1. W68Ti11Al21 glass: ML-r²SCAN (remark: a learned potential made the glass) density 14.13 g/cm³
2. amorphous Y0.55Mg0.45O0.486N0.526: ML-r²SCAN+rVV10 (remark: a learned potential made the glass) density 4.25 g/cm³
3. amorphous 40.3Nb2O5–50.7TeO2–9Al2O3 (mol%): ML-r²SCAN+rVV10 (remark: a learned potential made the glass) density 4.63 g/cm³
4. amorphous 46BaO–21TiO2–20HfO2–13SiO2 (mol%): ML-r²SCAN+rVV10 (remark: a learned potential made the glass) density 5.41 g/cm³
5. amorphous N54Ni24Sn22: ML-r²SCAN (remark: a learned potential made the glass) density 6.00 g/cm³
6. amorphous 74.7SiO2–14.9Al2O3–10.3CaO (mol%): ML-r²SCAN+rVV10 (remark: a learned potential made the glass) density 2.45 g/cm³
7. amorphous 55.3Al2O3–37.4GeO2–7.3B2O3 (mol%): ML-r²SCAN+rVV10 (remark: a learned potential made the glass) density 3.51 g/cm³
8. amorphous B0.51Si0.49O1.593N0.102: ML-r²SCAN+rVV10 (remark: a learned potential made the glass) density 2.05 g/cm³
9. amorphous 30.6ZnO–30.6SiO2–29.5GeO2–9.3Ga2O3 (mol%): ML-r²SCAN+rVV10 (remark: a learned potential made the glass) density 3.99 g/cm³
10. amorphous As23Sb10Se67: ML-r²SCAN+rVV10 (remark: a learned potential made the glass) density 4.61 g/cm³
11. Fe55Pt42Zr3 glass: ML-r²SCAN (remark: a learned potential made the glass) density 12.43 g/cm³
12. Fe59Ni23Sn18 glass: ML-r²SCAN (remark: a learned potential made the glass) density 8.16 g/cm³
13. amorphous Si32In27Te41: ML-r²SCAN+rVV10 (remark: a learned potential made the glass) density 5.01 g/cm³
14. Ni42Zr37Si21 glass: ML-r²SCAN (remark: a learned potential made the glass) density 6.97 g/cm³
15. Ta79Ni21 glass: ML-r²SCAN (remark: a learned potential made the glass) density 15.36 g/cm³
16. amorphous 51.4SiO2–39.3CaO–9.3Nb2O5 (mol%): ML-r²SCAN+rVV10 (remark: a learned potential made the glass) density 3.12 g/cm³
17. amorphous Se42Ge31Zn27 oxide: ML-r²SCAN+rVV10 (remark: a learned potential made the glass) density 4.38 g/cm³
18. amorphous 60GeO2-27HfO2-13SiO2 (mol%): ML-r²SCAN+rVV10 (remark: a learned potential made the glass) density 4.95 g/cm³
19. Ga53Sb9Sn9Si29 glass: ML-r²SCAN+rVV10 (remark: a learned potential made the glass) density 5.20 g/cm³
20. amorphous Al0.65Si0.29Y0.06O0.658N0.658: ML-r²SCAN+rVV10 (remark: a learned potential made the glass) density 3.22 g/cm³
21. amorphous 59.9SnO2–13In2O3–13.6ZnO–13.6WO3 (mol%): ML-r²SCAN+rVV10 (remark: a learned potential made the glass) density 6.66 g/cm³
22. amorphous Si86Ba14 oxynitride with 20% N: ML-r²SCAN+rVV10 (remark: a learned potential made the glass) density 2.98 g/cm³
23. amorphous Si0.79P0.21O1.142N0.642: ML-r²SCAN+rVV10 (remark: a learned potential made the glass) density 2.61 g/cm³
24. amorphous 72SiO2–24TiO2–4ZnO (mol%): ML-r²SCAN+rVV10 (remark: a learned potential made the glass) density 2.54 g/cm³
25. amorphous In18Se41Te41: ML-r²SCAN+rVV10 (remark: a learned potential made the glass) density 5.47 g/cm³
26. amorphous 83.5La2O3–16.5TiO2 (mol%): ML-r²SCAN+rVV10 (remark: a learned potential made the glass) density 6.08 g/cm³
27. amorphous Fe50W31B12Si7: ML-r²SCAN (remark: a learned potential made the glass) density 11.85 g/cm³
28. amorphous 64SiO2–14.3Ga2O3–21.7SnO2 (mol%): ML-r²SCAN+rVV10 (remark: a learned potential made the glass) density 3.54 g/cm³
29. amorphous Zr77La23 oxide: ML-r²SCAN+rVV10 (remark: a learned potential made the glass) density 5.69 g/cm³
30. amorphous 61.6HfO2–16.3Al2O3–22.1BaO (mol%): ML-r²SCAN+rVV10 (remark: a learned potential made the glass) density 6.94 g/cm³
31. amorphous Ta31P27Te20Se22: ML-r²SCAN+rVV10 (remark: a learned potential made the glass) density 7.50 g/cm³
32. Ge23As4Sr73 glass: ML-r²SCAN+rVV10 (remark: a learned potential made the glass) density 3.53 g/cm³